Rough figures, taken from calculations and perturbed at random.

Within approximate HSE06, the migration barrier in all three dimensions for chlorine diffusing interstitially in calcium difluoride (CaF2) (Fm-3m, fluorite-type, q=-1) (remark: In r2SCAN a form with the displaced host atom further from the guest, or the host further rearranged, lies up to 0.5 eV below the lowest compact form; The lowest form's or the saddle's largest moves, in the smaller cell and then in HSE06, add up to over 0.8 Å, so HSE06's value is less sure) comes to about 0.67 eV.
The table lists the approximate HSE06 migration barrier in all three dimensions for helium diffusing interstitially in strontium titanium oxide (SrTiO3) (I4/mcm, tetragonal, q=0) as about 0.92 eV.
For reference, the approximate r2SCAN barrier to migration along the (0 0 1) plane for aluminum diffusing interstitially in molybdenum(IV) sulfide (MoS2) (P6_3/mmc, bulk 2H, q=+1) is about 1.37 eV.
Our approximate r2SCAN estimate of the migration barrier in all three dimensions for lithium diffusing interstitially in boron nitride (BN) (F-43m, zinc-blende, q=+1) is 2.0 eV.
With approximate r2SCAN, the migration barrier in all three dimensions for diffusion of the N_O-V_O complex in magnesium monoxide (MgO) (Fm-3m, rock-salt, q=+1) is about 2.7 eV.
For tantalum diffusing interstitially in tin(II) oxide (SnO) (P4/nmm, tetragonal, q=+2, unpaired electrons: 1) (remark: r2SCAN's barrier changed by +0.33 eV from the smaller supercell to the larger, so it may not be converged in the cell's size; In r2SCAN a form with the displaced host atom further from the guest, or the host further rearranged, lies up to 0.5 eV below the lowest compact form), approximate r2SCAN gives the barrier to migration along the (0 0 1) plane as about 2.27 eV.
With approximate HSE06, the barrier to migration along the (0 0 1) plane for vanadium migration by the interstitial mechanism in SiC (P63mc, 4H, charge 0, unpaired electrons: 1) (remark: The lowest form's or the saddle's largest moves, in the smaller cell and then in HSE06, add up to over 0.8 Å, so HSE06's value is less sure) is 2.73 eV.
The table lists the approximate HSE06 migration barrier in all three dimensions for C migration by the vacancy mechanism in TiO2 (P42/mnm, rutile, on O's site, paired with a vacancy of O, charge 0) (remark: The test that the top is a first-order saddle didn't settle) as about 1.7 eV.
The table lists the approximate r2SCAN migration barrier in all three dimensions for O migration by the interstitial mechanism in ZnTe (F-43m, zinc-blende, charge -2) as about 2.2 eV.
With the approximate r2SCAN functional, the migration barrier in all three dimensions for helium diffusing interstitially in yttrium(III) oxide (Y2O3) (Ia-3, bixbyite, q=0) works out to 1.0 eV.
Note on molybdenum diffusing interstitially in lanthanum aluminum oxide (LaAlO3) (R-3c, rhombohedral, q=+2, unpaired electrons: 4) (remark: If the spin changes on the way, to 2 unpaired electrons, the barrier in r2SCAN could be as low as 0.89 eV; If the spin changes on the way, to 2 unpaired electrons, the barrier in HSE06 could be as low as 0.89 eV; If the spin changes on the way, to 0 unpaired electrons, the barrier in r2SCAN in the smaller cell could be as low as 1.03 eV; In r2SCAN, in the smaller cell, this record's own spin lies at only 1.24 eV at the highest saddle of the path with 0 unpaired electrons): migration barrier in all three dimensions with approximate HSE06 is 2.3 eV.
The approximate HSE06 number for the energy barrier for migration along [0 0 1] of lithium diffusing interstitially in disilicon dinitride oxide (Si2N2O) (Cmc2_1, orthorhombic, q=+1) is 0.40 eV.
Going by approximate r2SCAN, the migration barrier in all three dimensions for platinum diffusing interstitially in indium monophosphide (InP) (F-43m, zinc-blende, q=+1, unpaired electrons: 1) should be 1.0 eV.
System: gallium diffusing interstitially in hafnium(IV) silicate (HfSiO4) (I4_1/amd, zircon-type, q=+1); functional: approximate r2SCAN; energy barrier for migration along [0 0 1]: about 0.15 eV.
Going by approximate r2SCAN, the migration barrier in all three dimensions for Sn migration by the interstitial mechanism in Ge (Fd-3m, diamond-cubic, charge 0) (remark: The lowest form's or the saddle's largest moves, in the smaller cell and then in HSE06, add up to over 0.8 Å, so HSE06's value is less sure) should be 1.1 eV.
For the migration barrier in all three dimensions of Pt migration by the vacancy mechanism in TiN (Fm-3m, rock-salt, on Ti's site, paired with a vacancy of Ti), approximate r2SCAN yields 4.07 eV.
For diffusion of the Hf_B-V_B complex in boron nitride (BN) (F-43m, zinc-blende, q=-2), the approximate HSE06 migration barrier in all three dimensions is about 5.16 eV.
